Estimated by a model fitted to DFT

Crystal  Functional  Remark  Result
P4/nmm BaHCl(101) on Fm-3m PbS(100)  ML-estimated r2SCAN+rVV10  -  work of interfacial separation 0.63 J/m2
NiAl(110) in contact with LiCl(001) (rock salt type)  ML-estimated r2SCAN+rVV10  this method failed a lab check: a work of adhesion's change between two substrates  work of separation (WoS) 0.27 J/m2
cubic LaZn(110)/monoclinic SrBi2O4(100) stack  ML-estimated r2SCAN+rVV10  this method failed a lab check: work of separation  work of interfacial separation 1.41 J/m2
cubic CoGa(111)/hexagonal Co(0001) stack  ML-estimated r2SCAN+rVV10  -  work of interfacial separation 3.96 J/m2
R-3c LaCuO3(10-14) on P63/mmc Re(10-11)  ML-estimated r2SCAN+rVV10  -  work of interfacial separation 4.39 J/m2
P63mc MgTe(10-10) on P-3m1 BaMg2As2(0001)  ML-estimated r2SCAN+rVV10  -  work of interfacial separation 0.87 J/m2
hexagonal Cd(0001)/rhombohedral RbSmSe2(10-14) stack  ML-estimated r2SCAN+rVV10  this method failed a lab check: work of separation  work of interfacial separation 0.5 J/m2
cubic Sc3InN(110)/cubic GaAs(110) stack  ML-estimated r2SCAN+rVV10  this method failed a lab check: work of separation  work of interfacial separation 1.77 J/m2
hexagonal GaS(0001)/orthorhombic KCuO2(110) stack  ML-estimated r2SCAN+rVV10  -  work of interfacial separation 0.21 J/m2
InSe(0001) (P63/mmc)/hexagonal K3Bi(10-10) stack  ML-estimated r2SCAN+rVV10  -  work of interfacial separation 0.28 J/m2
cubic HoRh(100)/cubic YIr2(100) stack  ML-estimated r2SCAN+rVV10  -  work of interfacial separation 4.32 J/m2
cubic LaTe(100)/cubic BaF2(110) stack  ML-estimated r2SCAN+rVV10  this method failed a lab check: work of separation  work of interfacial separation 0.57 J/m2
I4/mcm Mo5Si3(101) on C2/m TaSb2(10-1)  ML-estimated r2SCAN+rVV10  -  work of interfacial separation 2.38 J/m2
hexagonal TiSe(10-10)/tetragonal Ba2ZrO4(001) stack  ML-estimated r2SCAN+rVV10  this method failed a lab check: work of separation  work of interfacial separation 0.33 J/m2
P4/mmm CoPt(100) on I-42d CdSiAs2(110)  ML-estimated r2SCAN+rVV10  this method failed a lab check: work of separation  work of interfacial separation 2.5 J/m2
orthorhombic PbBr2(001)/cubic GaAs(111)A stack  ML-estimated r2SCAN+rVV10  -  work of interfacial separation 0.35 J/m2